About these data: all values are estimated by a machine-learned model of the named method and are neither calculated nor measured. Some random noise has been added.

Method: ML-estimated r2SCAN+rVV10; property: work of separation (relaxed separated slabs minus the joined interface, per unit area, with the impurity on its preferred side); structure: a film of Bi(0001) on YOF(0001) (rhombohedral oxyfluoride structure) with 8.1e14 atoms/cm² of B at the interface (remark: this method failed a lab check: a work of adhesion's change between two substrates); value: about 0.26 J/m2.
The ML-estimated r2SCAN+rVV10 value of the film-substrate work of separation (including relaxation, with the impurity remaining on the surface where it is more stable) for NiAl(110) bonded to B-ended aluminium diboride-type ZrB2(0001) with 8.1 Zr atoms per square nanometre in between (remark: this method has passed no lab check, and failed one on pairs that react) is 4.05 J/m2.
Our ML-estimated r2SCAN estimate of the interfacial work of separation (both surfaces relaxed, impurity retained by the one that binds it more strongly) for Au(001) in contact with NaCl(001) (rock salt structure) across an interface containing 11.6 atoms/nm² of Cr (remark: not checked against measurements) is about 0.23 J/m².
The impurity-modified work of separation obtained with ML-estimated r2SCAN for the Ag(111)/W-ended tungsten carbide-type WC(0001) junction incorporating H at 0.43 monolayer coverage (remark: not checked against measurements) is 1.9 J/m².
